ML estimates.

CuZnAuSnS4 (No. 82), (211) facet | ML-r2SCAN+rVV10 | surface formation energy 0.55 J/m^2
CuAlTeAs (Cc), (010) surface | ML-DFT (r2SCAN) | surface formation energy 0.53 J/m^2
Sr2Mg2Th5N9 (No. 71), (001) facet | ML-r2SCAN+rVV10 | surface formation energy 1.04 J/m^2
RbNaTiF6 (No. 149), (11-22) facet | ML-DFT (r2SCAN) | surface formation energy 0.24 J/m^2
GaBr3 (C2/m), (31-2) surface | ML-r2SCAN+rVV10 | surface formation energy 0.14 J/m^2
Zn3O2 (No. 156), (11-20) facet | ML-DFT (PBEsol) | surface formation energy 0.68 J/m^2
GaHf6N3 (No. 11), (100) facet | ML-DFT (r2SCAN) | surface formation energy 1.83 J/m^2
CuSi3P2 (No. 1), (11-1) facet | ML-DFT (r2SCAN) | surface formation energy 1.06 J/m^2
PdW (Pm-3m), (221) surface | ML-DFT (r2SCAN) | surface formation energy 2.31 J/m^2
Mn2RhRu2 (No. 65), (010) facet | ML-DFT (r2SCAN) | surface formation energy 2.28 J/m^2
Er2TcGa3 (No. 166), (0001) facet | ML-DFT (r2SCAN) | surface formation energy 1.53 J/m^2
K3Nb3O6(BO3)2 (No. 189), (10-11) facet | ML-DFT (r2SCAN) | surface formation energy 0.97 J/m^2